Machine-learned estimates follow: all values approximate what the named method would give, and none is a calculation or measurement. Some random noise has been added.

Checked the estimated r²SCAN relaxed work of separation (impurity left on the energetically preferred surface) for an interface holding 2.00 ML of N between Bi (0001) and TiSi2 (010) (C49 structure) (remark: not checked against measurements) and got 0.1 J m-2.
Checked the estimated r²SCAN work of separation (relaxed, with the impurity staying on whichever surface gives the lower energy) for Ir (001) deposited over 7.9e14 atoms/cm² of S on ZrO2 (-111) (baddeleyite structure) (remark: not checked against measurements) and got 0.0 J m-2.
The value we adopt for the estimated r2SCAN+rVV10 work of separation after relaxation of the Cu (111)-on-MoO2 (010) (tugarinovite type) interface carrying 0.17 ML of P (remark: this method has passed no lab check, and failed one on pairs that react) is about 1.2 J m-2.
The estimated r2SCAN+rVV10 separation energy per unit area (after relaxation, impurity kept on the side that minimizes the energy) for an interface holding H impurities at 1.3e15 cm⁻² between Co (0001) and PtCoO2 (01-12) (delafossite type) (remark: this method has passed no lab check, and failed one on pairs that react) is about 1.3 J m-2.
Our estimated r²SCAN estimate of the relaxed separation work (lower of the values for leaving the impurity on the film or on the substrate) for Ir (111) in contact with PtCoO2 (01-12) (delafossite type) across an interface containing 7.2e14 Al atoms per square centimetre (remark: not checked against measurements) is about 2.7 J m-2.
What does estimated r2SCAN+rVV10 give for the relaxed separation work (lower of the values for leaving the impurity on the film or on the substrate) of Ca (001) on ScB2 (10-11) (aluminium diboride type) with a sheet density of 3.2e14 Cl atoms per cm² where the two meet (remark: this method has passed no lab check, and failed one on pairs that react)? 1.8 J m-2.
Using estimated r2SCAN+rVV10, we find that the work of separation (relaxed, with the impurity staying on whichever surface gives the lower energy) for Cu (001)/VN (110) (rock salt type) with 5.6 atoms/nm² of B between film and substrate (remark: this method has passed no lab check, and failed one on pairs that react) is 2.7 J m-2.
For the Mg (0001)/TiN (001) (rock salt type) stack with an amount of F equivalent to 1.22 ML between the layers (remark: this method has passed no lab check, and failed one on pairs that react), we find the estimated r2SCAN+rVV10 relaxed separation energy per unit area to be 0.9 J m-2.
The estimated r2SCAN+rVV10 data give the work of separation (relaxed, with the impurity staying on whichever surface gives the lower energy) for the Sr (111)/W2B (101) (CuAl2 type) interface after the addition of 1.1e15 O atoms per square centimetre (remark: this method has passed no lab check, and failed one on pairs that react) as 1.54 J m-2.
The work of separation (relaxed, with the impurity staying on whichever surface gives the lower energy) obtained with estimated r²SCAN for Sn (100) on MoB2 (10-14) (rhombohedral MoB2 type) with O at a coverage of 0.90 ML where the two meet (remark: not checked against measurements) is about 0.9 J m-2.
Turning to VSi-terminated V3Si (001) (A15 type) coated with Cr (110), with 2.3e14 C atoms per square centimetre at the boundary (remark: this method has passed no lab check, and failed one on pairs that react), the estimated r2SCAN+rVV10 interfacial work of separation amounts to about 4.8 J m-2.
